Output of a DFT surrogate for real and hypothetical materials (not simulated directly).

With ML-r2SCAN, we obtain for GeSc(BO3)2 [R3] a vibrational contribution to the free energy at 100 K of 98.2 meV atom⁻¹.
Calculations on SrGa2Se2S2 [Cccm] with ML-r²SCAN+rVV10 yield a vibrational contribution to the free energy at 100 K of 28.3 meV atom⁻¹.
With ML-r2SCAN, we obtain for Na4Zr3ZnPbO11 [R-3] a vibrational contribution to the free energy at 100 K of 54.3 meV atom⁻¹.
Calculations on Ca2CuAlO3S [P4/nmm] with ML-r2SCAN yield a vibrational contribution to the free energy at 100 K of 56.7 meV atom⁻¹.
With ML-r²SCAN+U, we obtain for Dy4MnBi3O12 [C2221] a vibrational contribution to the free energy at 100 K of 49.6 meV atom⁻¹.
With ML-r2SCAN, we obtain for LaYO3 [Pnma] a vibrational contribution to the free energy at 100 K of 48.8 meV atom⁻¹.
With ML-r²SCAN+U, we obtain for SrIn3(PO4)3 [Imma] a vibrational contribution to the free energy at 100 K of 79.9 meV atom⁻¹.
Calculations on CsYO2 [R-3m] with ML-r2SCAN yield a vibrational contribution to the free energy at 100 K of 39.4 meV atom⁻¹.
Calculations on BaEu2Al6Si6O24 [Cc] with ML-r2SCAN yield a vibrational contribution to the free energy at 100 K of 89.5 meV atom⁻¹.
With ML-r²SCAN+rVV10, we obtain for BSe [R-3m] a vibrational contribution to the free energy at 100 K of 74.1 meV atom⁻¹.
Calculations on BiY7S12 [C2/m] with ML-r²SCAN+rVV10 yield a vibrational contribution to the free energy at 100 K of 31.3 meV atom⁻¹.
Calculations on Sr2TiMoO6 [P21/c] with ML-r²SCAN+U yield a vibrational contribution to the free energy at 100 K of 57.1 meV atom⁻¹.
With ML-r²SCAN+rVV10, we obtain for Sn5Te3As2P3 [C2/m] a vibrational contribution to the free energy at 100 K of 19.2 meV atom⁻¹.
With ML-r2SCAN, we obtain for BaAgScS3 [Cmcm] a vibrational contribution to the free energy at 100 K of 25.8 meV atom⁻¹.
With ML-r2SCAN, we obtain for Y4PtMo12 [Im-3m] a vibrational contribution to the free energy at 100 K of 25.9 meV atom⁻¹.
With ML-r²SCAN+U, we obtain for cubic Ba2CaWO6 a vibrational contribution to the free energy at 100 K of 51.9 meV atom⁻¹.
With ML-r²SCAN+rVV10, we obtain for Mg(OLi)Cl [P63mc] a vibrational contribution to the free energy at 100 K of 58.1 meV atom⁻¹.
Calculations on Ca2Ta2O7 [C2/m] with ML-r2SCAN yield a vibrational contribution to the free energy at 100 K of 63.7 meV atom⁻¹.
Calculations on Sr6FeTc2O12 [C2/m] with ML-r2SCAN yield a vibrational contribution to the free energy at 100 K of 51.4 meV atom⁻¹.
With ML-r²SCAN+rVV10, we obtain for BaIn2P2 [P21/m] a vibrational contribution to the free energy at 100 K of 23.2 meV atom⁻¹.
Calculations on Mg2Al2Se5 [P-3m1] with ML-r²SCAN+rVV10 yield a vibrational contribution to the free energy at 100 K of 32.4 meV atom⁻¹.
With ML-r²SCAN+U, we obtain for Cr(GaF4)F [C2/c] a vibrational contribution to the free energy at 100 K of 51.0 meV atom⁻¹.
With ML-r2SCAN, we obtain for HfNiSi2 [P4/nmm] a vibrational contribution to the free energy at 100 K of 41.2 meV atom⁻¹.
Calculations on NaP4O6Br [P6/mmm] with ML-r²SCAN+rVV10 yield a vibrational contribution to the free energy at 100 K of 76.2 meV atom⁻¹.
With ML-r²SCAN+U, we obtain for MnAu2F8 [P21/c] a vibrational contribution to the free energy at 100 K of 45.3 meV atom⁻¹.
With ML-r2SCAN, we obtain for MnSi [P6/mmm] a vibrational contribution to the free energy at 100 K of 50.7 meV atom⁻¹.
Calculations on RbMn(SeO4)2 [P-1] with ML-r2SCAN yield a vibrational contribution to the free energy at 100 K of 67.7 meV atom⁻¹.
With ML-r2SCAN, we obtain for CaSnGe3S5 [Pm] a vibrational contribution to the free energy at 100 K of 26.6 meV atom⁻¹.
Calculations on SrSe3O8 [P42/m] with ML-r2SCAN yield a vibrational contribution to the free energy at 100 K of 65.7 meV atom⁻¹.
With ML-r2SCAN, we obtain for Yb2P3NO9 [I41/amd] a vibrational contribution to the free energy at 100 K of 89.5 meV atom⁻¹.
With ML-r²SCAN+U, we obtain for Ac2Cr2Fe2O9 [C2] a vibrational contribution to the free energy at 100 K of 60.9 meV atom⁻¹.
Calculations on LaFeNiAgGe5 [Cm] with ML-r2SCAN yield a vibrational contribution to the free energy at 100 K of 22.8 meV atom⁻¹.